ML estimates for materials that may not exist (not simulated directly).

Compound & Space group & Theory & Result \\
\hline
Li3FeMo8O25 & I-4 & ML-HSE06 & refractive index n 2.12 \\
intermetallic Ti$_3$In & I4/mmm & ML-r2SCAN & E$_{coh}$ with spin-orbit coupling 4.21 eV per atom \\
Au3GeTe4 & I-42m & ML-r2SCAN+rVV10 & net magnetic moment μ 0.000 μB/atom \\
intermetallic Cu$_3$AuGa$_3$ & C2/m & ML-r2SCAN & Im(ε) at 633 nm 20.9 \\
Sr2Al6Fe6GeC3 & P3m1 & ML-r2SCAN & Poisson coefficient 0.204 \\
barium copper vanadium oxide BaCu$_2$V$_2$O$_8$ & R$\bar{3}$ & ML-r2SCAN+U shifted to the HSE06 gap & n$_c$(589 nm) 2.10 \\
Al3 Cu4 Fe3 Si4 Th4 & P4/mmm & ML-r2SCAN & volume magnetization μ$_{0M}$ 0.001 T \\
intermetallic TiPt$_4$Al$_3$ & Pmma & ML-r2SCAN & average interband ε₂ between 800 and 2500 nm 43.5 \\